Estimates for ideal, clean interfaces

Pm-3m MgAu(100) on Pnma PdGe(111) was studied in ML-estimated r2SCAN+rVV10, where its work of separation equals 2.39 J/m².
Hf2Ge (101) on TiAl3 (112) was studied in ML-estimated r2SCAN+rVV10, where its work of separation equals 2.95 J/m².
Within ML-estimated r2SCAN+rVV10, Nd (0001) on Li3P (10-10) (remark: this method failed a lab check: work of separation) is found to have a work of separation of 0.99 J/m².
Within ML-estimated r2SCAN+rVV10, CoSi2 (111) on Bi4O7 (010) (remark: this method failed a lab check: work of separation) is found to have a work of separation of 1.86 J/m².
BeTe (110) on Na2S (111) was studied in ML-estimated r2SCAN+rVV10, where its work of separation equals 0.23 J/m².
Within ML-estimated r2SCAN+rVV10, Pm-3m PrB6(111) on P21/m ZrTe3(001) is found to have a work of separation of 0.54 J/m².
C2/m Ni3Sn4(20-1) on C2/m NbAs2(001) was studied in ML-estimated r2SCAN+rVV10, where its work of separation equals 2.29 J/m².
HfMo2 (110) on PrPt2 (110) was studied in ML-estimated r2SCAN+rVV10, where its work of separation equals 4.67 J/m².